Estimates from a network trained on simulations for materials that may not exist (not simulated directly):

ML-r²SCAN run on Sr2Mg3Si2N6 (C2/c) finished: electronic contribution to the dielectric constant from r2SCAN = 4.57
ML-r2SCAN with HSE06 band edges run on orthorhombic CaCuP (Pnma, no. 62), missing Cu atom, in the growth limit that most favours this defect (remark: further charges may be stable) finished: formation energy with the Fermi level at midgap = -0.16 eV
ML-HSE06 + SOC run on GaP–In₀.₉₃₇₅Ga₀.₀₆₂₅As heterointerface, pseudomorphic on InP(001) (remark: this method failed a lab check) finished: valence-band offset (GaP minus In₀.₉₃₇₅Ga₀.₀₆₂₅As) = -0.19 eV
ML-GGA-PBEsol run on orthorhombic Ba₂CuGeSi₂ (Fmmm, no. 69) finished: ρ(300 K) = 87 uOhm cm
ML-r2SCAN+rVV10 run on NiTe₂/single-layer WSSe (Se side down) junction finished: Wad (unrelaxed) = 0.30 J/m²
ML-r²SCAN run on monoclinic barium platinate (BaPtO₃) (C2/m, no. 12) finished: hole effective mass mh* = 2.77 m₀
ML-HSE06 run on BeO (P63mc), Be vacancy (remark: further charges may be stable) finished: (1+/0) donor level above the valence band = 1.02 eV
ML-r²SCAN run on F in the Cu matrix (T = 400 K) finished: grain-boundary segregation free energy ΔG_seg = -1.01 eV